- BeH₄Pb₇Cl₈O₈ in No. 4: ML-r2SCAN+rVV10 (remark: without LO-TO splitting) ω_max(Γ) 3574 1/cm
- CdSiGa₅ in No. 123: ML-DFT-r2SCAN (remark: without LO-TO splitting) ω_max(Γ) 272 1/cm
- Cd3O2S in Cc: ML-DFT-r2SCAN (remark: without LO-TO splitting) ω_max(Γ) 452 1/cm
- CrV₂O₈ in No. 164: ML-r2SCAN+rVV10 (remark: without LO-TO splitting) ω_max(Γ) 1082 1/cm